Properties predicted by machine learning for real and hypothetical materials (not simulated directly)

amorphous Ge26Se74 by an ML model of a learned potential → dens. 3.9 g/cc
amorphous Se-Ge-Ga (16 at.% Ge and 9 at.% Ga, balance Se) by an ML model of a learned potential → dens. 4.1 g/cc
amorphous Sb-S-Si (39 at.% S and 16 at.% Si, balance Sb) by an ML model of a learned potential → dens. 3.9 g/cc
amorphous Sb21As12S67 by an ML model of a learned potential → dens. 3.5 g/cc